W2B on GaAs (110) | ML-r2SCAN with HSE06 band edges (remark: this method failed a lab check) | electron barrier: 0.4 eV
La2Zn5Ge3 (lanthanum zinc germanide) (P-4m2) | ML-DFT (r2SCAN) | plasma frequency: 3.3 eV
Lu6CoIn5O18 (lutetium cobalt indium oxide) (Cm) | ML-r2SCANh | estimated band gap: 2.7 eV
P63/mmc WB2(0001) on Fm-3m Ba2MgWO6(100) | ML-r2SCAN+rVV10 with HSE06 band edges (remark: this method failed a lab check) | electron barrier: 0.8 eV
Ba2ScTaO6 (P21/c), at 300 K | ML-DFT (r2SCAN) | isotopically pure lattice thermal conductivity: 3 W/(m K)
Mg-Rh-Ni compound MgRhNi6 (Fm-3m) | ML-DFT (r2SCAN) | shear modulus: 92 GPa
Ba-Pt-Ag-Mg compound Ba8PtAgMg2 (P2/m) | ML-DFT (r2SCAN) | estimated band gap: 0.0 eV
AlTiTaO6 (Pc) | ML-DFT (r2SCAN) | electronic permittivity: 5.1
a-SiO2/(C,Gd)O_x/a-HfO2 (C:Gd = 50:50 in the interlayer) | ML-DFT (r2SCAN) (remark: a learned potential made the glass; this method failed a lab check; the HfO2 is largely crystalline) | threshold shift: -0.48 V
Mg14ZnFeO16 (magnesium zinc iron oxide) (Pmmm) | ML-r2SCAN+U (remark: without LO-TO splitting) | highest zone-center phonon: 633 cm⁻¹
La3CuSnSe7 (lanthanum copper tin selenide) (P63), tin-site chromium | ML-r2SCAN+rVV10 with HSE06 band edges (remark: further charges may be stable) | transition level above valence band (0/-1): 0.8 eV
Li2SnS3O12 (R-3m) | ML-DFT (r2SCAN) | hole mass: 6 m_e
NaCu3S3 (sodium copper sulfide) (Cm), (101) facet | ML-RPBE | adsorption energy of OH by RPBE: 0.6 eV
ordered Hf0.5Ti1.5Rh (P4mm) | ML-DFT (r2SCAN) | estimated band gap: 0.0 eV
Al2Y9Ge4S24 (R3), yttrium vacancy | ML-hybrid DFT (HSE06) (remark: further charges may be stable) | transition level above valence band (0/-1): 0.5 eV
Sn4Ti9Zr3C6N2 (Imm2), (011) facet | ML-DFT (r2SCAN) | surface energy: 1.7 J/m²
elemental antimony (R-3m), Si at infinite dilution | ML-r2SCAN+rVV10 | heat of solution from its element: 0.7 eV
KNiO (potassium nickel oxide) (Cmcm) | ML-r2SCAN+U | estimated band gap: 0.8 eV
BiSbRu2O8 (Cc) | ML-r2SCAN+U | hole mass: 3 m_e
Hf16GaSi7Bi8Pd2 (P1), neutral bismuth vacancy, Bi-rich regime | ML-r2SCAN+rVV10 | formation energy: 2.5 eV
SrIn2Ge6 (strontium indium germanide) (R-3m) | ML-r2SCAN, quasi-harmonic to first order | mean linear thermal expansion at 300 K by r2SCAN: 10 10⁻⁶/K
monolayer SnO on Al(100) | ML-r2SCAN+rVV10 with HSE06 band edges (remark: this method failed a lab check) | electron barrier: 1.7 eV
magnesium metaniobate (P-3), (01-12) facet | ML-DFT (r2SCAN) | surface energy: 0.9 J/m²
a-SiO2/(Sc,Ti)O_x/a-HfO2 (Sc:Ti = 50:50 in the interlayer) | ML-DFT (r2SCAN) (remark: a learned potential made the glass; this method failed a lab check; the HfO2 is largely crystalline) | threshold shift: -0.07 V
Li2CuMnO4 (I-4) | ML-r2SCAN+U | hole mass: 5 m_e
Be2Ga2O5 (beryllium gallium oxide) (R3m) | ML-hybrid DFT (HSE06) | electronic permittivity: 3.3
Sc(WO3)(OH) (P-1) | ML-DFT (r2SCAN) | estimated band gap: 2.8 eV
TiSnO4 (titanium tin oxide) (C2221) | ML-DFT (r2SCAN) | shear modulus: 91 GPa
Co-Sn-Pd-Ru compound Co3Sn2Pd6Ru (Pmm2), (100) facet | ML-DFT (r2SCAN) | surface energy: 1.4 J/m²
cubic GaAs (110) deposited on cubic PbSe (110) | ML-r2SCAN+rVV10 with HSE06 band edges | valence offset (film less substrate): 0.2 eV
amorphous Al-Hf-O (cation ratio Al:Hf = 87:13) | ML-r2SCAN+rVV10 (remark: a learned potential made the glass) | density: 4.3 g/cm³
ZrMo6S8 (zirconium molybdenum sulfide) (P-1), (10-1) facet | ML-DFT (r2SCAN) | ionization energy: 5.2 eV